Task: estimate the ML-r²SCAN with HSE06's shift result for a-Se-In-Si (26 at.% In and 15 at.% Si, balance Se) (remark: a learned potential made the glass; this method failed a lab check).
Answer: predicted Tauc gap 1.6 eV

Task: estimate the ML-r²SCAN with HSE06's shift result for a-(Al0.71In0.19Ga0.1)2O3 (remark: a learned potential made the glass; this method failed a lab check).
Answer: predicted Tauc gap 3.9 eV

Task: estimate the ML-r²SCAN with HSE06's shift result for a-Si-Bi-O (cation ratio Si:Bi = 69:31) (remark: a learned potential made the glass; this method failed a lab check).
Answer: predicted Tauc gap 4.5 eV

Task: estimate the ML-r²SCAN with HSE06's shift result for a-Se-Sb-S-Ge (28 at.% Sb, 14 at.% S and 10 at.% Ge, balance Se) (remark: a learned potential made the glass; this method failed a lab check).
Answer: predicted Tauc gap 1.6 eV

Task: estimate the ML-r²SCAN with HSE06's shift result for amorphous As31Te43Ge26 (remark: a learned potential made the glass; this method failed a lab check).
Answer: predicted Tauc gap 0.6 eV

Task: estimate the ML-r²SCAN with HSE06's shift result for amorphous Nb88Pd12 oxide (remark: a learned potential made the glass; this method failed a lab check).
Answer: predicted Tauc gap 3.9 eV

Task: estimate the ML-r²SCAN with HSE06's shift result for amorphous Hf65Zr35 oxynitride with 66% N (remark: a learned potential made the glass; this method failed a lab check).
Answer: predicted Tauc gap 2.9 eV

Task: estimate the ML-r²SCAN with HSE06's shift result for a-Pb-La-O (cation ratio Pb:La = 51:49) (remark: a learned potential made the glass; this method failed a lab check).
Answer: predicted Tauc gap 2.7 eV

Q: What does ML-r²SCAN with HSE06's shift give for a-Ta-B-O (cation ratio Ta:B = 93:7) (remark: a learned potential made the glass; this method failed a lab check)?
A: The predicted Tauc gap is 4.7 eV.

Task: estimate the ML-r²SCAN with HSE06's shift result for a-Si32.7Zr5.8O30.8N30.8 (remark: a learned potential made the glass; this method failed a lab check).
Answer: predicted Tauc gap 3.8 eV

Q: What does ML-r²SCAN with HSE06's shift give for a-Si-Bi-Pb-O (cation ratio Si:Bi:Pb = 47:34:19) (remark: a learned potential made the glass; this method failed a lab check)?
A: The predicted Tauc gap is 4.0 eV.

Q: What does ML-r²SCAN with HSE06's shift give for a-B-K-Si-O (cation ratio B:K:Si = 60:26:14) (remark: a learned potential made the glass; this method failed a lab check)?
A: The predicted Tauc gap is 6.8 eV.

Q: What does ML-r²SCAN with HSE06's shift give for amorphous Hf51Zr28Ta21 oxide (remark: a learned potential made the glass; this method failed a lab check)?
A: The predicted Tauc gap is 5.0 eV.

Q: What does ML-r²SCAN with HSE06's shift give for a-Si-Lu-B-Na-O (cation ratio Si:Lu:B:Na = 63:18:13:6) (remark: a learned potential made the glass; this method failed a lab check)?
A: The predicted Tauc gap is 6.6 eV.

Task: estimate the ML-r²SCAN with HSE06's shift result for a-Ge-Se-Te (21 at.% Se and 15 at.% Te, balance Ge) (remark: a learned potential made the glass; this method failed a lab check).
Answer: predicted Tauc gap 0.4 eV

Q: What does ML-r²SCAN with HSE06's shift give for a-Se-Si-As (32 at.% Si and 31 at.% As, balance Se) (remark: a learned potential made the glass; this method failed a lab check)?
A: The predicted Tauc gap is 1.8 eV.

Task: estimate the ML-r²SCAN with HSE06's shift result for amorphous Ge8Se84S8 (remark: a learned potential made the glass; this method failed a lab check).
Answer: predicted Tauc gap 1.6 eV

Task: estimate the ML-r²SCAN with HSE06's shift result for a-Si-La-Al-O (cation ratio Si:La:Al = 61:34:5) (remark: a learned potential made the glass; this method failed a lab check).
Answer: predicted Tauc gap 6.5 eV

Q: What does ML-r²SCAN with HSE06's shift give for a-Zr-Ge-W-O (cation ratio Zr:Ge:W = 56:24:20) (remark: a learned potential made the glass; this method failed a lab check)?
A: The predicted Tauc gap is 4.4 eV.

Task: estimate the ML-r²SCAN with HSE06's shift result for amorphous Si77Ge11La6Al6 oxide (remark: a learned potential made the glass; this method failed a lab check).
Answer: predicted Tauc gap 6.4 eV

Task: estimate the ML-r²SCAN with HSE06's shift result for a-Zn-W-In-O (cation ratio Zn:W:In = 60:26:14) (remark: a learned potential made the glass; this method failed a lab check).
Answer: predicted Tauc gap 3.7 eV

Task: estimate the ML-r²SCAN with HSE06's shift result for amorphous Ga80Y13Si7 oxide (remark: a learned potential made the glass; this method failed a lab check).
Answer: predicted Tauc gap 3.8 eV

Q: What does ML-r²SCAN with HSE06's shift give for a-Sc-Mg-Sr-O (cation ratio Sc:Mg:Sr = 80:11:9) (remark: a learned potential made the glass; this method failed a lab check)?
A: The predicted Tauc gap is 5.4 eV.

Q: What does ML-r²SCAN with HSE06's shift give for a-La-Al-Zr-Si-O (cation ratio La:Al:Zr:Si = 41:28:24:7) (remark: a learned potential made the glass; this method failed a lab check)?
A: The predicted Tauc gap is 5.5 eV.

Q: What does ML-r²SCAN with HSE06's shift give for a-Zr-Li-Si-O (cation ratio Zr:Li:Si = 58:28:14) (remark: a learned potential made the glass; this method failed a lab check)?
A: The predicted Tauc gap is 5.3 eV.

Task: estimate the ML-r²SCAN with HSE06's shift result for a-In-Sn-Ti-O (cation ratio In:Sn:Ti = 54:30:16) (remark: a learned potential made the glass; this method failed a lab check).
Answer: predicted Tauc gap 2.8 eV

Q: What does ML-r²SCAN with HSE06's shift give for a-Si28.7Al10.6O35.8N24.9 (remark: a learned potential made the glass; this method failed a lab check)?
A: The predicted Tauc gap is 5.4 eV.

Task: estimate the ML-r²SCAN with HSE06's shift result for a-Se-As-Sb (30 at.% As and 26 at.% Sb, balance Se) (remark: a learned potential made the glass; this method failed a lab check).
Answer: predicted Tauc gap 1.1 eV

Q: What does ML-r²SCAN with HSE06's shift give for amorphous Si24Ge3Te73 (remark: a learned potential made the glass; this method failed a lab check)?
A: The predicted Tauc gap is 1.0 eV.

Task: estimate the ML-r²SCAN with HSE06's shift result for a-Si-Zn-Nb-O (cation ratio Si:Zn:Nb = 44:40:16) (remark: a learned potential made the glass; this method failed a lab check).
Answer: predicted Tauc gap 4.6 eV

Task: estimate the ML-r²SCAN with HSE06's shift result for a-Se-Ti-Sb (24 at.% Ti and 23 at.% Sb, balance Se) (remark: a learned potential made the glass; this method failed a lab check).
Answer: predicted Tauc gap 1.4 eV

Q: What does ML-r²SCAN with HSE06's shift give for a-Se-Mg (19 at.% Mg, balance Se) (remark: a learned potential made the glass; this method failed a lab check)?
A: The predicted Tauc gap is 1.7 eV.